Neural-network predictions for real and hypothetical materials (not calculations).

With ML-r²SCAN, quasi-harmonic to first order, we obtain for N-phase NaNbO3 a mean linear thermal expansion coefficient at 300 K from r2SCAN of 13.6 ppm/K. Calculations on Nb3MoIr4 [Pmmm] with ML-r2SCAN yield an orientation-averaged linear expansion coefficient α(300 K) of 6.9 ppm/K. Calculations on Ce2PuHf8Zr4Sn6N3 [P1] with ML-r²SCAN, quasi-harmonic to first order yield a mean linear thermal expansion coefficient at 300 K from r2SCAN of 7.8 ppm/K. Calculations on Os11SeAs12 [P1] with ML-r²SCAN, quasi-harmonic to first order yield a mean linear thermal expansion coefficient at 300 K from r2SCAN of 5.3 ppm/K. With ML-r²SCAN, quasi-harmonic to first order, we obtain for Th3P2N2 [R-3m] a mean linear thermal expansion coefficient at 300 K from r2SCAN of 6.8 ppm/K. With ML-r²SCAN, quasi-harmonic to first order, we obtain for FeSrMg [P3m1] a mean linear thermal expansion coefficient at 300 K from r2SCAN of 18.3 ppm/K. With ML-r²SCAN+rVV10, quasi-harmonic to first order, we obtain for NbZnAlSi [Imm2] a mean linear thermal expansion coefficient at 300 K from r2SCAN of 9.6 ppm/K. With ML-r²SCAN, quasi-harmonic to first order, we obtain for Sr2SiO4 [P21/c] a mean linear thermal expansion coefficient at 300 K from r2SCAN of 11.2 ppm/K. With ML-r2SCAN, we obtain for Mn2Ga3B3Ru21 [P-4m2] an orientation-averaged linear expansion coefficient α(300 K) of 8.3 ppm/K. Calculations on Zn4InGaO7 [P63/mmc] with ML-r2SCAN yield an orientation-averaged linear expansion coefficient α(300 K) of 4.8 ppm/K. With ML-r²SCAN+rVV10, we obtain for Sr2Ca3Mg4S9 [P-43m] an orientation-averaged linear expansion coefficient α(300 K) of 9.1 ppm/K. With ML-r²SCAN+rVV10, we obtain for ZnSnP2 [I-42d] an orientation-averaged linear expansion coefficient α(300 K) of 5.8 ppm/K. Calculations on Heusler Fe2MnSi with ML-r2SCAN yield an orientation-averaged linear expansion coefficient α(300 K) of 9.4 ppm/K. With ML-r2SCAN, we obtain for Ta2O5 [C2/c] an orientation-averaged linear expansion coefficient α(300 K) of 3.2 ppm/K. Calculations on NbVCoPt [Pmmm] with ML-r²SCAN, quasi-harmonic to first order yield a mean linear thermal expansion coefficient at 300 K from r2SCAN of 8.6 ppm/K. Calculations on Ba3AlGeSb2As4 [Pnma] with ML-r²SCAN, quasi-harmonic to first order yield a mean linear thermal expansion coefficient at 300 K from r2SCAN of 15.4 ppm/K.